Surrogate-model predictions

tetragonal Zr₂Ni(211) deposited on hexagonal NbAu₂(101̄1) / estimated r²SCAN+rVV10 / work of separation W_sep: 4.02 J/m2
cubic ScAl₃(111) deposited on C15 YNi₂(111) / estimated r²SCAN+rVV10 / work of separation W_sep: 2.87 J/m2
bcc V(100) deposited on orthorhombic BiInO₃(110) / estimated r²SCAN+rVV10 (remark: this method failed a lab check: work of separation) / work of separation W_sep: 3.04 J/m2
Sr(111) on NaF(001) (rock salt structure) / estimated r²SCAN+rVV10 (remark: this method failed a lab check: a work of adhesion's change between two substrates) / work of separation W_sep: 0.27 J/m2
hexagonal Mg(101̄1) deposited on cubic SiGe(110) / estimated r²SCAN+rVV10 (remark: this method failed a lab check: work of separation) / work of separation W_sep: 1.8 J/m2
cubic MgPd(111) deposited on hexagonal GaN(112̄0) / estimated r²SCAN+rVV10 (remark: this method failed a lab check: work of separation) / work of separation W_sep: 1.99 J/m2
trigonal TiSe₂(0001) deposited on c-BN(110) / estimated r²SCAN+rVV10 (remark: this method failed a lab check: work of separation) / work of separation W_sep: 0.31 J/m2
tetragonal Sn(101) deposited on cubic Rb₂Te(111) / estimated r²SCAN+rVV10 (remark: this method failed a lab check: work of separation) / work of separation W_sep: 0.33 J/m2
C2/m PaOBr3(10-1) on Fm-3m BaO(100) / estimated r²SCAN+rVV10 / work of separation W_sep: 0.35 J/m2
cubic CsPbBr₃(100) deposited on trigonal BaZnO₂(011̄2) / estimated r²SCAN+rVV10 / work of separation W_sep: 1.01 J/m2
monoclinic Ir₄Si₅(001) deposited on orthorhombic InPO₄(010) / estimated r²SCAN+rVV10 (remark: this method failed a lab check: work of separation) / work of separation W_sep: 1.77 J/m2
F-43m LuNiSb(110) on Fm-3m LaP(100) / estimated r²SCAN+rVV10 / work of separation W_sep: 1.32 J/m2
tetragonal NbP(001) deposited on hexagonal Dy(101̄1) / estimated r²SCAN+rVV10 / work of separation W_sep: 3.45 J/m2
orthorhombic Ru₅Si₃(110) deposited on orthorhombic Pd₃Te₂(010) / estimated r²SCAN+rVV10 / work of separation W_sep: 2.99 J/m2
tetragonal TaP(101) deposited on fcc Ni(111) / estimated r²SCAN+rVV10 / work of separation W_sep: 4.04 J/m2
cubic MgAg(100) deposited on cubic KCl(100) / estimated r²SCAN+rVV10 (remark: this method failed a lab check: work of separation) / work of separation W_sep: 0.26 J/m2
tetragonal LaOCl(001) deposited on pyrite-type RuSe₂(100) / estimated r²SCAN+rVV10 / work of separation W_sep: 1.01 J/m2
perovskite Ti₃AlC(110) deposited on monoclinic Nb₂Se₃(101̄) / estimated r²SCAN+rVV10 / work of separation W_sep: 2.85 J/m2
hexagonal VB₂(101̄1) deposited on rhombohedral Ti₅Al₂C₃(0001) / estimated r²SCAN+rVV10 / work of separation W_sep: 4.7 J/m2
orthorhombic MgTi₂O₅(001) deposited on rhombohedral Al₂O₃(011̄2) / estimated r²SCAN+rVV10 / work of separation W_sep: 1.84 J/m2
bcc K(110) deposited on rhombohedral Bi₂Se₃(0001) / estimated r²SCAN+rVV10 (remark: this method failed a lab check: work of separation) / work of separation W_sep: 0.88 J/m2
cubic Ge(100) deposited on fluorite CaF₂(110) / estimated r²SCAN+rVV10 / work of separation W_sep: 0.5 J/m2
monoclinic Nb₂Se₃(101̄) deposited on fcc Pb(110) / estimated r²SCAN+rVV10 / work of separation W_sep: 0.62 J/m2
cubic TiC(100) deposited on β′-NbRu(111) / estimated r²SCAN+rVV10 / work of separation W_sep: 3.49 J/m2